Approximate values: calculated results with some random noise added.

Entry for the interface between Ge and the Si(110) substrate: approximate hybrid DFT (HSE06) Ev(Ge) - Ev(Si) = about 0.80 eV.
Entry for the interface between Ge and the Si(111) substrate: approximate hybrid DFT (HSE06) Ev(Ge) - Ev(Si) = about 1.09 eV.
Entry for the heterojunction formed by GaAs on (001)-oriented Ge: approximate hybrid DFT (HSE06) Ev(GaAs) - Ev(Ge) = about -0.80 eV.
[approximate DFT (r2SCAN)] The Ev(In0.25Ga0.75As) - Ev(GaAs) for the In0.25Ga0.75As/GaAs(001) heterojunction is 0.1 eV.
Next is the interface between Ge and the Si(001) substrate, where approximate hybrid DFT (HSE06) puts the Ev(Ge) - Ev(Si) at about 0.99 eV.
Note on the heterojunction formed by Si0.5Ge0.5 on (111)-oriented Si (remark: the alloy is an ordered stand-in): Ev(Si0.5Ge0.5) - Ev(Si) with approximate hybrid DFT (HSE06) is about 0.52 eV.
With the approximate hybrid DFT (HSE06) functional, the Ev(Al0.25Ga0.75N) - Ev(GaN) for the Al0.25Ga0.75N/GaN(0001) heterojunction works out to -0.1 eV.
The approximate DFT (r2SCAN) result for the Ev(Al0.25Ga0.75As) - Ev(GaAs) of the Al0.25Ga0.75As/GaAs(001) heterojunction is -0.30 eV.
According to approximate DFT (r2SCAN), the Ev(GaP) - Ev(Si) for the interface of GaP on Si(001) equals -0.82 eV.
